Estimates, from a fitted model

# ML-estimated thermal conductivity λ [W/(m K)]; ML-estimated modulus of rigidity [GPa]; ML-estimated fusion temperature [K]; ML-estimated bulk modulus [GPa]; ML-estimated Debye temperature [kelvin]
InAs0.18Sb0.82 is 5.5 23 856 49.5 212
Cs0.5K0.5O1.87 (cesium potassium oxide) is 1.02 7.0 694 20.5 169
GdRhSb3 (gadolinium rhodium antimonide) is 5.5 43 1444 92 237
Ta2CoS6 is 7.7 29 1487 47.2 253
Re0.1W0.9O3 (rhenium tungsten oxide) is 5.9 72 1565 115 373
Na2SrBr2Cl2 is 1.06 12 875 23.8 217
Dy3FeH7SO9 is 1.61 38 1049 89 410
CuBiSeCl2 is 0.82 17 796 41.2 192
PtSb3 is 5.4 47 1195 111 243
CdPbI4 (cadmium lead iodide) is 0.392 7.9 657 16.5 109
Tb3Bi5Pd is 9.9 26 1382 72 165
Fm-3m Ho3SbO7 is 1.69 90 2377 167 457
AgCs2Br3 (silver cesium bromide) is 0.314 5.9 706 14.5 114
Cd3Ag2S4 (cadmium silver sulfide) is 1.17 17 1252 57 199
EuDyO3 (europium dysprosium oxide) (R-3c) is 4.09 69 2501 147 380
CdGeS2 is 1.62 21 976 42.0 237
Ca5B2Sb6 is 1.87 24 1258 43.1 235
Ga0.8La0.2N is 7.0 80 1952 161 503
Ba0.44Zn0.56S (barium zinc sulfide) is 1.17 30 1536 53 295
Cu2Br2O is 1.89 12 792 24.6 177
TeS2 is 1.79 12 567 16.3 177
Cs5RuCl9 (cesium ruthenium chloride) is 0.58 5.9 737 13.5 132
SrLiP (strontium lithium phosphide) is 3.54 37 1585 46.4 384
Zn9B8O21 is 5.2 40 1300 97 455
BaSi0.1C0.9O3 is 1.79 24 1401 53 324
P-3m1 YbZn2Bi2 is 1.92 19 1032 45.7 164
CsSbCdS3 is 0.59 11 908 19.8 159
Cd0.8Sr0.2F2 (cadmium strontium fluoride) is 1.54 30 1288 90 320
Ba2.35La0.001F0.65 (barium lanthanum fluoride) is 5.6 6.1 1007 11.5 112
YFeS (yttrium iron sulfide) is 3.37 55 1820 101 360
Bi2F3LuO2S is 1.20 37 1235 75 239
Li3InAs2 (lithium indium arsenide) is 4.48 34 1235 42.9 346